Approximate values: calculated results with some random noise added.

For the metastable (+/2+) defect level below the bottom of the conduction band for a Ga substitutional on Cd adjacent to a Cl substitutional on Te in zinc-blende cadmium telluride (F4̄3m), the approximate hybrid DFT (HSE06) value is about 0.32 eV.
In this work, the ΔE_seg (Si₀.₇₅Ge₀.₂₅ bulk → interface) for N substituting for Ge or Si at the Si/Si₀.₇₅Ge₀.₂₅(001) interface (1.66×10¹⁴ cm⁻²) (remark: another sort of site lies lower; the alloy is an ordered stand-in; a nearly equal site gives another shift) at the approximate DFT (r2SCAN) level is about -0.02 eV.
In the case of the Sb–vacancy pair moving on the Si sublattice in 4H-silicon carbide (2- charge state, unpaired electrons: 1), the upper limit on E_mig for 3D diffusion from approximate DFT (r2SCAN) is about 3.75 eV.
The approximate DFT (r2SCAN) data give the complex binding energy for (Na_Cu–Hᵢ)⁻ formed from Na_Cu⁰ + Hᵢ⁻ (energy released on pairing) for an interstitial H atom adjacent to a Na substitutional on Cu in copper(I) oxide (Cu₂O) (Pn3̄m) (remark: Na_Cu–H_i(-1) is lower with its parts further apart; the host may rearrange around H_i(-1)) as about -0.36 eV.
